Machine-learning estimates, not calculations

Pa-3 CuS2(100) on P42/mnm IrO2(101) was studied in surrogate r²SCAN+rVV10, where its separation work equals 1.07 J/m2.
Within surrogate r²SCAN+rVV10, the Al(001)/MgO(110) interface (remark: this method failed a lab check: a work of adhesion's change between two substrates) is found to have an ideal work of separation (W_sep) of 1.68 J/m2.
monoclinic Co2Al9(101) on a rhombohedral CsICl2(11-20) substrate was studied in surrogate r²SCAN+rVV10 (remark: this method failed a lab check: work of separation), where its separation work equals 1.38 J/m2.
Within surrogate r²SCAN+rVV10, R-3c Ti2O3(11-20) on I41md NbP(001) is found to have a separation work of 2.98 J/m2.
Within surrogate r²SCAN+rVV10, Pnma PdGe(111) on Pnma GeS(100) (remark: this method failed a lab check: work of separation) is found to have a separation work of 0.99 J/m2.
hexagonal Hf(0001) on a trigonal GeO2(10-10) substrate was studied in surrogate r²SCAN+rVV10 (remark: this method failed a lab check: work of separation), where its separation work equals 4.52 J/m2.
Within surrogate r²SCAN+rVV10, Pm-3m HoRh(110) on Pm-3m ThTe(111) is found to have a separation work of 2.35 J/m2.
Within surrogate r²SCAN+rVV10, P-3m1 MgBr2(0001) on P63/mmc K3Sb(0001) is found to have a separation work of 0.22 J/m2.
orthorhombic Ba2ZnAs2(110) on an antifluorite Na2O(111) substrate was studied in surrogate r²SCAN+rVV10, where its separation work equals 0.48 J/m2.
trigonal Sb2Te(0001) on a tetragonal AgInSe2(101) substrate was studied in surrogate r²SCAN+rVV10 (remark: this method failed a lab check: work of separation), where its separation work equals 0.3 J/m2.
WC-type MoP(10-10) on an orthorhombic BaPdS2(110) substrate was studied in surrogate r²SCAN+rVV10 (remark: this method failed a lab check: work of separation), where its separation work equals 0.65 J/m2.
Within surrogate r²SCAN+rVV10, rhombohedral SbI3(0001) on a cubic Cs2PbCl6(111) substrate is found to have a separation work of 0.19 J/m2.
cubic Mg2Ge(110) on a hexagonal MoTe2(0001) substrate was studied in surrogate r²SCAN+rVV10, where its separation work equals 0.42 J/m2.
Within surrogate r²SCAN+rVV10, AuCu3-type TmIn3(110) on a rock-salt CdO(100) substrate (remark: this method failed a lab check: work of separation) is found to have a separation work of 1.74 J/m2.
Ta(110) on OsO2(110) (rutile structure) was studied in surrogate r²SCAN+rVV10 (remark: this method has passed no lab check, and failed one on pairs that react), where its ideal work of separation (W_sep) equals 4.57 J/m2.
the Ga(010)/Mo-terminated MoB2(0001) interface was studied in surrogate r²SCAN+rVV10 (remark: this method has passed no lab check, and failed one on pairs that react), where its ideal work of separation (W_sep) equals 3.82 J/m2.
Pm-3m KZnF3(110) on Fm-3m K2SnCl6(110) was studied in surrogate r²SCAN+rVV10, where its separation work equals 0.28 J/m2.
hexagonal Cr2AlC(0001) on a L12 ThRh3(111) substrate was studied in surrogate r²SCAN+rVV10, where its separation work equals 4.93 J/m2.
B2 VTc(110) on a B2 TiRe(111) substrate was studied in surrogate r²SCAN+rVV10, where its separation work equals 5.19 J/m2.
rhombohedral As(0001) on a TiSi2-type RuAl2(111) substrate was studied in surrogate r²SCAN+rVV10 (remark: this method failed a lab check: work of separation), where its separation work equals 1.3 J/m2.
P63/mcm Sc5Ge3(10-10) on I4/mmm HfH2(112) was studied in surrogate r²SCAN+rVV10, where its separation work equals 2.97 J/m2.
Within surrogate r²SCAN+rVV10, P4/mmm CoPt(001) on P4/mcc TaTe4(100) is found to have a separation work of 1.85 J/m2.
Within surrogate r²SCAN+rVV10, fcc Pd(111) on a cubic InP(110) substrate (remark: this method failed a lab check: work of separation) is found to have a separation work of 2.58 J/m2.
Fm-3m LaH2(111) on Fm-3m ZrB12(111) was studied in surrogate r²SCAN+rVV10, where its separation work equals 3.51 J/m2.
L12 ScRh3(111) on a cubic LaSn3(110) substrate was studied in surrogate r²SCAN+rVV10, where its separation work equals 2.81 J/m2.
cubic Pd13Te3(100) on a CrB-type TaB(010) substrate was studied in surrogate r²SCAN+rVV10, where its separation work equals 5.46 J/m2.
hexagonal WC(10-11) on a rhombohedral TlBiTe2(0001) substrate was studied in surrogate r²SCAN+rVV10 (remark: this method failed a lab check: work of separation), where its separation work equals 1.44 J/m2.
Within surrogate r²SCAN+rVV10, cubic GaAs(111)B on a monoclinic PbTi3O7(001) substrate is found to have a separation work of 1.11 J/m2.
Pmmn Cu3Ge(001) on I-42d CdSiAs2(110) was studied in surrogate r²SCAN+rVV10 (remark: this method failed a lab check: work of separation), where its separation work equals 1.39 J/m2.
hexagonal Be(10-11) on an orthorhombic NbB(001) substrate was studied in surrogate r²SCAN+rVV10, where its separation work equals 3.85 J/m2.
orthorhombic YSi(111) on a hexagonal Hf(10-10) substrate was studied in surrogate r²SCAN+rVV10, where its separation work equals 2.81 J/m2.
Within surrogate r²SCAN+rVV10, C15 YRh2(100) on a cubic RbF(100) substrate (remark: this method failed a lab check: work of separation) is found to have a separation work of 0.8 J/m2.